## ZnRuB2O6 (R-3), (01-12) slab
ML-r2SCAN+U results
predicted surface electronic gap: 0.61 eV

## TiPrSe (P4/nmm)
ML-r2SCAN meta-GGA results
elastic stiffness constant C33: 137 GPa

## cubic perovskite-type KTaO3(110) covered by Ag(001)
ML-r2SCAN+rVV10 results
remark: this method failed a lab check
work of adhesion (limited to the metal's work of cohesion): 0.64 J m-2

## CrYPrSiO6 (P31)
ML-r2SCAN+U and HSE06 results
longitudinal d_max: 6.6 pC/N

## Al20MgLi2 (I4/mmm)
ML-r2SCAN meta-GGA results
mean acoustic wave velocity: 4.24 km s⁻¹

## ZnBa2F6 (Cmce)
ML-r2SCAN meta-GGA results
vibrational Helmholtz free energy at 100 K: 34.1 meV per atom

## WPt3Ta3Se10 (Imm2)
ML-r2SCAN+rVV10 results
elastic stiffness constant C12: 35 GPa

## InMgON (Pca21)
ML-r2SCAN meta-GGA results
Frohlich coupling strength for holes: 1.81

## La2O2Se (P-3m1), Eu on La's site
ML-r2SCAN with HSE06 band edges results
remark: further charges may be stable
charge-state transition level (0/-1) under the CBM: 1.65 eV

## ZnCd2Ni2Te5 (I-4m2), neutral vacancy on the zinc sublattice, Zn-rich conditions
ML-r2SCAN+rVV10 results
change in net magnetisation: 0.00 μ_B

## Ta2CaSi4O12 (P1)
ML-r2SCAN+U shifted to the HSE06 gap results
optical anisotropy Δn in the long-wavelength limit: 0.068

## InPt2Mg2 (P4/mbm)
ML-r2SCAN meta-GGA results
solar absorptance of an opaque sample: 26.4 %

## SnO2-In2O3-P2O5-ZnO glass (molar ratio 54.1:25:10.1:10.8)
ML-r2SCAN with HSE06's shift results
remark: a learned potential made the glass; this method failed a lab check
n at 633 nm: 1.983

## TeHgCl6 (P-31c)
ML-r2SCAN+U+rVV10 results
in-plane (ab) electron effective mass: 1.43 m_e

## CrFe6Ge4 (R-3m)
ML-r2SCAN meta-GGA results
absolute value of the spin polarization at EF: 0.7 %

## Rh4CuFe3GaMn6 (I4/mmm)
ML-r2SCAN meta-GGA results
solar absorptance of an opaque sample: 40.1 %

## CeNa8O6 (R-3), (01-12) slab
ML-r2SCAN meta-GGA results
energy of occupied surface states above the valence band maximum: 0.248 eV

## rhombohedral BaGeF6(11-20) on top of tetragonal MnF2(101)
ML-r2SCAN+rVV10 with HSE06 band edges results
conduction band step from MnF2 to BaGeF6: 0.03 eV

## Pt6NiV (P4/mmm)
ML-r2SCAN meta-GGA results
atomic volume: 14.4 Å³/atom

## TiMnB (P-62m)
ML-r2SCAN meta-GGA results
mean acoustic wave velocity: 5.76 km s⁻¹

## Ta2Mo3 (C2/m)
ML-r2SCAN meta-GGA results
elastic stiffness constant C44: 100.2 GPa

## Zr3Ni6Al2 (R-3m), (11-26) surface
ML-r2SCAN meta-GGA results
mean tensile surface stress (τ11 + τ22)/2: 1.92 N/m

## LaYO2Se (P3m1)
ML-r2SCAN+SOC results
spin-splitting coefficient αVB: 0.0781 eV Å

## Zn2CoZr2 (P-1)
ML-r2SCAN meta-GGA results
electronic DOS at the Fermi energy: 0.710 per eV per atom